Estimates, from a fitted model

Columns: ML-estimated band gap [electron volts]; ML-estimated static dielectric constant; ML-estimated formation energy [eV per atom]; ML-estimated optical dielectric constant
Pb0.86Sn0.14S, 0.64 190 -0.49 17
LaNd3NiS7, 1.28 21 -2.05 7.7
Cs3Bi1.88Sb0.12Cl9, 3.07 11 -1.63 3.5
In0.53Ga0.37Al0.08B0.02As, 0.91 14 -0.33 11
In0.9Al0.1GaCuTe3.5, 1.10 12 -0.38 9
BaFe0.16Sn0.84O3, 2.79 19 -2.53 4.3
Sm3MoO6Br3, 2.82 16 -2.91 4.5
CaBiTe3ClO8, 3.38 18 -1.54 4.3
BiCl, 0.58 21 -0.64 7.7
P42/mnm In2TeO6, 3.28 12 -1.68 3.9
CuWS4, 1.42 10 -0.46 8
LiFe3Ge2O9, 2.35 14 -1.89 4.3
TbSeI, 2.78 10 -1.92 5.1
Ag11NaO16V4, 2.10 10 -1.26 4.9
GaI2.5Br0.5O9, 4.02 10 -0.60 3.9
BaS0.97Se0.03, 3.72 12 -2.40 4.4
TlInSiTe4, 1.19 19 -0.32 9
C2/m Hg3Bi2S2Br8, 2.75 23 -0.62 5.6
Nd4I2O11, 3.70 15 -2.50 4.0
P-3c1 Sr3Bi2WO9, 2.83 48 -2.37 5.1
SnCl4, 4.64 4.5 -1.07 2.9
Li0.4K0.6EuH3, 1.71 11 -0.57 5.0
Mg2P4Ru4PtO22, 1.41 9 -1.93 4.7
CaNi0.1Zn0.9Si2O6, 6.01 8 -3.00 2.9
Hf0.03Ti0.97CuSnS4, 0.59 42 -0.90 13
Cs4HgI6, 3.32 6.4 -1.41 3.3
CsCr2Br3, 1.93 7.0 -1.17 3.9
S4Sb2SeSn2, 1.17 54 -0.40 12
CrCa2O5, 2.06 9 -2.66 3.8
Rb2SnGeBr6, 2.09 18 -1.26 4.5
Sr2LaGaS5, 3.16 15 -2.04 5.3
Mg0.99Sr0.01HCl, 5.54 7.8 -1.26 3.2